Estimates for ideal, clean interfaces

ML-r²SCAN+rVV10 gives Pnma TiB(210) on P-3m1 BaMg2P2(10-11) (remark: this method failed a lab check: work of separation) an interfacial work of separation of 1.45 J/m2.

ML-r²SCAN+rVV10 gives Pbcn ditungsten carbide (010) grown on I4/mcm Mo5Ge3(110) an interfacial work of separation of 5.13 J/m2.

ML-r²SCAN+rVV10 gives the yttrium orthoaluminate (010)/CuPd(110) interface (remark: this method failed a lab check: a work of adhesion's change between two substrates) an interfacial work of separation of 1.9 J/m2.

ML-r²SCAN+rVV10 predicts that P6/mmm LaCu2(10-11) grown on Fd-3m germanium(111) (remark: this method failed a lab check: work of separation) has an interfacial work of separation of 2.17 J/m2.

ML-r²SCAN+rVV10 gives Fm-3m copper(100) grown on I4/mmm SrGa4(101) an interfacial work of separation of 2.49 J/m2.

ML-r²SCAN+rVV10 gives P63/mmc Zr(0001) on P-3m1 Ag2F(10-10) an interfacial work of separation of 4.05 J/m2.

ML-r²SCAN+rVV10 gives P6/mmm yttrium disilicide (11-20) grown on Pm-3m LaCd(110) an interfacial work of separation of 2.01 J/m2.

ML-r²SCAN+rVV10 predicts that F-43m indium arsenide (100) grown on Pnma barium hydride (001) has an interfacial work of separation of 0.89 J/m2.

ML-r²SCAN+rVV10 gives Pm-3n tungsten(110) grown on C2/c Ta6S(10-1) an interfacial work of separation of 5.79 J/m2.

ML-r²SCAN+rVV10 gives P-3m1 Sb2Te(0001) grown on I4/mcm Pt3Ge(101) an interfacial work of separation of 1.44 J/m2.

ML-r²SCAN+rVV10 predicts that AgMg(110) on BeAl2O4(101) (olivine structure) (remark: this method failed a lab check: a work of adhesion's change between two substrates) has an interfacial work of separation of 1.39 J/m2.

ML-r²SCAN+rVV10 gives Im-3m tungsten(111) grown on Fd-3m YPt2(100) an interfacial work of separation of 4.05 J/m2.

ML-r²SCAN+rVV10 gives P-31c Ti6O(0001) grown on Cmcm titanium disilicide (010) an interfacial work of separation of 5.01 J/m2.

ML-r²SCAN+rVV10 gives Cmmm Ta5B6(010) on P6/mmm HfB2(10-11) an interfacial work of separation of 5.02 J/m2.

ML-r²SCAN+rVV10 gives P42/mnm iridium oxide (110) grown on P4/nmm lithium hydroxide (001) (remark: this method failed a lab check: work of separation) an interfacial work of separation of 0.5 J/m2.

ML-r²SCAN+rVV10 gives I4/mcm cesium azide (110) grown on P63mc beryllium oxide (10-10) an interfacial work of separation of 0.14 J/m2.